Predictions of a model fitted to DFT for known or invented materials (not simulated directly):

ML-DFT-HSE06 run on Na2Sr4(O2)5 in Pa-3, no. 205 finished: predicted band-gap energy = 4.69 eV
ML-GW (G0W0 from r2SCAN) run on RaZrO3 in P21 finished: predicted band-gap energy = 5.41 eV
ML-DFT-HSE06 run on Li5K4Pt2C4I5 in C2/m, no. 12 finished: predicted band-gap energy = 1.56 eV
ML-DFT-HSE06 run on K8Tl3Nb2O6F9 in I4/mmm, no. 139 finished: predicted band-gap energy = 2.68 eV
ML-DFT-HSE06 run on AgCuFeAlS4 in I-4 finished: predicted band-gap energy = 1.81 eV
ML-DFT-HSE06 run on Sm2Mn3La4S12 in P42/n (remark: 4f levels left out) finished: predicted band-gap energy = 1.94 eV
an ML model of an optimally tuned hybrid run on Sr8La18Zn4O39 in Cmm2, no. 35 finished: predicted band-gap energy = 4.93 eV
ML-DFT-HSE06 run on K2AgAl3F12 in P63/mmc, no. 194 finished: predicted band-gap energy = 5.78 eV
ML-DFT-HSE06 run on SrCuScTe3 in Cmcm, no. 63 finished: predicted band-gap energy = 0.89 eV
ML-DFT-HSE06 run on RbNa7Ba4Mg4(PO4)8 in P1, no. 1 finished: predicted band-gap energy = 6.73 eV
ML-DFT-HSE06 run on CaAu6Ga2 in Cm, no. 8 finished: predicted band-gap energy = 0.00 eV
ML-DFT-HSE06 run on C13H16Ru in P-1 finished: predicted band-gap energy = 3.82 eV
ML-DFT-HSE06 run on metaarsenic acid in C2/c, no. 15 finished: predicted band-gap energy = 5.01 eV
ML-DFT-HSE06 run on ZnZr(PS4)2 in I-4m2, no. 119 finished: predicted band-gap energy = 2.36 eV
ML-DFT-HSE06 run on HfMnCr4O16 in Pnnm, no. 58 finished: predicted band-gap energy = 2.96 eV
ML-DFT-HSE06 run on Lu2Ni2Zn in Immm, no. 71 finished: predicted band-gap energy = 0.00 eV